# A fitted model's guesses for real and hypothetical materials (not first-principles results)

At the ML-RPBE level, the (101) surface of Ca3Sn4 (Immm) shows an Ead of H using RPBE of -0.02 eV.

According to ML-DFT (r2SCAN), a (110) slab of Pt₂NiTi (P4/mmm, #123) has a NH₂ adsorption energy (r2SCAN) of -1.07 eV.

At the ML-DFT (r2SCAN) level, the (012) surface of FeCo3B4 (Pm) shows an E_ads(O) from r2SCAN of -0.76 eV.

According to ML-RPBE, a (210) slab of AlPtCa (Pnma, #62) has a DFT-RPBE CO adsorption energy of -0.78 eV.

At the ML model of the study of adsorption in HSE06 (starting from r²SCAN's structures) level, a (101̄4) slab of Os₂MgGe₉ (R3̄m, #166) shows a HSE06-calculated sulfur adsorption energy ΔE_S of -1.10 eV.

According to ML-DFT (r2SCAN), a (103) slab of BiNi₆P₂ (I4/mmm, #139) has a H₂O adsorption energy (r2SCAN) of -0.47 eV.

At the ML model of the study of adsorption in HSE06+D4 (starting from r²SCAN's structures) level, the (20-1) surface of Sc6CSn2 (C2/m) shows a CO adsorption energy (HSE06+D4) of -2.75 eV.

At the ML-DFT (r2SCAN) level, the (010) surface of RhN (Cmcm) shows a H₂O adsorption energy (r2SCAN) of -0.56 eV.

At the ML model of the study of adsorption in HSE06+D4 (starting from r²SCAN's structures) level, a (001) slab of Sn₆Ga₅Sr₆ (C2/m, #12) shows a CO adsorption energy (HSE06+D4) of -0.56 eV.

At the ML-RPBE level, a (021) slab of SnZnPdRu (Pmmm, #47) shows an Ead of H using RPBE of -0.42 eV.

At the ML-DFT (r2SCAN) level, a (100) slab of Pt₃Rh₄Ni₂ (C2/m, #12) shows a H₂O adsorption energy (r2SCAN) of -0.54 eV.

At the ML-RPBE level, a (0001) slab of MnAg₂SO₆ (P6₃22, #182) shows an Ead of H using RPBE of -0.06 eV.

According to ML-DFT (r2SCAN), a (131) slab of CuLaGe₂ (Cmcm, #63) has an E_ads(H) from r2SCAN of -0.03 eV.

According to ML-DFT (r2SCAN), a (101̄) slab of thorium titanate (C2/m, #12) has a CH₃ adsorption energy (r2SCAN) of 1.28 eV.

According to ML-DFT (r2SCAN), the (111) surface of LuNiO3 (Pnma) has a H₂O adsorption energy (r2SCAN) of -1.20 eV.

According to an ML model of the study of adsorption in HSE06 (starting from r²SCAN's structures), a (001) slab of Ga₄Pt₂Sr₃ (C2/m, #12) has a HSE06-calculated fluorine adsorption energy ΔE_F of -2.25 eV.

At the ML-RPBE level, the (113) surface of TaO6In5 (P4/mmm) shows an Ead of S using RPBE of -0.46 eV.

According to ML-DFT (r2SCAN), a (001) slab of WCr₂FeMgLiO₈ (C2/m, #12) has an E_ads(C) from r2SCAN of 3.56 eV.

According to ML-DFT (r2SCAN), a (013) slab of Bi₅SnIr₃ (P2/m, #10) has a H₂O adsorption energy (r2SCAN) of -0.45 eV.

According to an ML model of the study of adsorption in HSE06 (starting from r²SCAN+rVV10's structures), a (001) slab of CuYSrSe₃ (P2₁/m, #11) has a HSE06 adsorption energy of CO of -0.48 eV.

According to ML-BEEF-vdW, on RPBE's structures, the (011) surface of Ta2Ni4Sb2As (Imma) has an O adsorption energy (BEEF-vdW) of -1.13 eV.

At the ML model of the study of adsorption in HSE06 (starting from r²SCAN's structures) level, a (112̄1) slab of Au₃Pd₂La₄ (P6/mmm, #191) shows a HSE06-calculated hydrogen adsorption energy ΔE_H of -0.67 eV.

According to an ML model of the study of adsorption in HSE06+D4 (starting from r²SCAN's structures), a (101̄1) slab of AuIr₂CoLa₆ (R3, #146) has a H adsorption energy (HSE06+D4) of -0.84 eV.

According to ML-RPBE, a (011̄2) slab of FeMgO₂ (R3̄m, #166) has an Ead of N using RPBE of 1.66 eV.

At the ML model of the study of adsorption in HSE06 (starting from r²SCAN+rVV10's structures) level, a (0001) slab of ZnSrGe₂O₆ (P3̄, #147) shows a HSE06 adsorption energy of CO of -0.18 eV.

At the ML-DFT (r2SCAN) level, the (0001) surface of Zr2Zn3Sn (R-3m) shows an E_ads(H) from r2SCAN of -0.48 eV.

According to an ML model of the study of adsorption in HSE06+D4 (starting from r²SCAN's structures), a (101̄) slab of Ga₄Al₂O₉ (C2/m, #12) has a H₂O adsorption energy (HSE06+D4) of -1.13 eV.

At the ML model of the study of adsorption in HSE06+D4 (starting from r²SCAN's structures) level, a (101̄0) slab of Ag₂CuY₆ (P6̄2m, #189) shows an O adsorption energy (HSE06+D4) of -3.85 eV.

According to ML-DFT (r2SCAN), a (0001) slab of M-type hexaferrite Fe₁₂CaO₁₉ has an OH adsorption energy (r2SCAN) of -0.01 eV.

At the ML model of the study of adsorption in HSE06+D4 (starting from r²SCAN's structures) level, the (10-14) surface of CaHf4N5 (R-3m) shows a Cl adsorption energy (HSE06+D4) of -2.72 eV.

According to an ML model of the study of adsorption in HSE06+D4 (starting from r²SCAN's structures), a (0001) slab of FeSi₄ (P3̄m1, #164) has a H adsorption energy (HSE06+D4) of -0.52 eV.

At the ML model of the study of adsorption in HSE06+D4 (starting from r²SCAN's structures) level, a (112̄3) slab of Al₃DyGe₃ (R3̄, #148) shows a H adsorption energy (HSE06+D4) of -0.10 eV.